Estimates for ideal, clean interfaces

ML-estimated r2SCAN+rVV10 run on Fm-3m HoS(100) on P21/m HfTe3(001) finished: work of separation = 1.08 J/m²
ML-estimated r2SCAN+rVV10 run on P4/mmm TiAl(001) on Pm-3m KMgF3(100) (remark: this method failed a lab check: work of separation) finished: work of separation = 1.38 J/m²
ML-estimated r2SCAN+rVV10 run on La(001) in contact with Ta-terminated ε-TaN-type TaN(0001) (remark: this method has passed no lab check, and failed one on pairs that react) finished: work of separation = 3.57 J/m²
ML-estimated r2SCAN+rVV10 run on NbO(100) [Pm-3m] on PrMg2(110) [Fd-3m] finished: work of separation = 2.47 J/m²